Rough figures, taken from calculations and perturbed at random

Mg on Si's site next to interstitial F in low quartz (SiO2) was studied in approximate HSE06 (remark: Mg_Si–F_i can rearrange into a lower defect; F_i can rearrange into a lower defect), where its binding energy of the complex formed via Mg_Si(-1) + F_i(-1) → Mg_Si–F_i(-2) equals 0.4 eV.
Within approximate HSE06, Sc on Hf's site next to Y on Hf's site in Hf0.5Zr0.5O2 in hafnia's polar orthorhombic form, with Hf and Zr in alternate (001) planes is found to have a binding energy (positive if they attract) (Sc_Hf(0) + Y_Hf(0) → Sc_Hf–Y_Hf(0)) of 0.39 eV.
Within approximate HSE06, Al on Si's site next to a vacancy of C in β-SiC (remark: Al_Si(0) may not be converged) is found to have a charge-neutral pair binding energy of 2.78 eV.
Within approximate HSE06, F on O's site next to Sc on Hf's site in HfO2 [Pca21] is found to have a binding energy for all-neutral constituents of 5.35 eV.
Within approximate HSE06, Sn substituting for Ga in the first coordination shell of Sc occupying one Ga site in hexagonal GaN is found to have a neutral-state association energy of 0.57 eV.
Within approximate HSE06, a complex of O at an interstitial site and one Zn atom in place of a host Si atom at nearest-neighbour separation in silicon is found to have a binding energy at E_F = mid-gap of 0.72 eV.